Values estimated by a neural network

[ML-r2SCAN+rVV10] 1L-WSSe (Se side down)/Cu₃Au(111) interface: unrelaxed work of separation = 0.65 J/m²
[ML-r2SCAN+rVV10] 1L-SnS₂/Td-WTe₂ interface: unrelaxed work of separation = 0.24 J/m²
[ML-r2SCAN+rVV10] 1L-WSi₂N₄/Nb(110) interface: unrelaxed work of separation = 0.46 J/m²
[ML-r2SCAN+rVV10] 1L-MoSSe (Se side down)/Tl(0001) interface: unrelaxed work of separation = 0.46 J/m²
[ML-r2SCAN+rVV10] monolayer PtTe2 on Os(0001): unrelaxed work of separation = 1.83 J/m²
[ML-r2SCAN+rVV10] 1L-InSe/Cu(110) interface: unrelaxed work of separation = 0.86 J/m²
[ML-r2SCAN+rVV10] 1L-MoS₂/NbSe₂ interface: unrelaxed work of separation = 0.30 J/m²
[ML-r2SCAN+rVV10] 1L-WSSe (S side down)/Ta(111) interface: unrelaxed work of separation = 2.24 J/m²
[ML-r2SCAN+rVV10] 1L-SnS₂/NbSe₂ interface: unrelaxed work of separation = 0.24 J/m²
[ML-r2SCAN+rVV10] 1L-PtTe₂/Pb(110) interface: unrelaxed work of separation = 0.55 J/m²
[ML-r2SCAN+rVV10] 1L-BiOBr/TaC(100) interface: unrelaxed work of separation = 0.47 J/m²
[ML-r2SCAN+rVV10] 1L-GaS/Td-WTe₂ interface: unrelaxed work of separation = 0.24 J/m²
[ML-r2SCAN+rVV10] 1L-PtSe₂/CoSi₂(111) interface: unrelaxed work of separation = 0.71 J/m²
[ML-r2SCAN+rVV10] 1L-GaTe/CoSi₂(111) interface: unrelaxed work of separation = 0.33 J/m²
[ML-r2SCAN+rVV10] 1L-MoS₂/Cd(101̄0) interface: unrelaxed work of separation = 0.44 J/m²
[ML-r2SCAN+rVV10] monolayer ZrSe2 on Cu(110): unrelaxed work of separation = 1.13 J/m²
[ML-r2SCAN+rVV10] 1L-BiOCl/Cd(101̄0) interface: unrelaxed work of separation = 0.27 J/m²
[ML-r2SCAN+rVV10] 1L-α-In₂Se₃ (tetrahedral In down)/Ru(101̄1) interface: unrelaxed work of separation = 4.20 J/m²
[ML-r2SCAN+rVV10] 1L-MoSSe (Se side down)/In(101) interface: unrelaxed work of separation = 0.44 J/m²
[ML-r2SCAN+rVV10] 1L-InSe/TaC(100) interface: unrelaxed work of separation = 0.57 J/m²
[ML-r2SCAN+rVV10] 1L-WSe₂/Cu(100) interface: unrelaxed work of separation = 0.86 J/m²
[ML-r2SCAN+rVV10] 1L-PtS₂/HfN(100) interface: unrelaxed work of separation = 2.63 J/m²
[ML-r2SCAN+rVV10] 1L-ZrS₃/IrO₂(110) interface: unrelaxed work of separation = 0.80 J/m²
[ML-r2SCAN+rVV10] monolayer InSe on TaSe2: unrelaxed work of separation = 0.24 J/m²